Machine-learning estimates, not calculations

monoclinic HfO2 [P21/c], Br on O's site next to La on Hf's site | ML-estimated HSE06 hybrid DFT (remark: shallow levels aren't counted) | ε(4+/2+) − E_v: 0.35 eV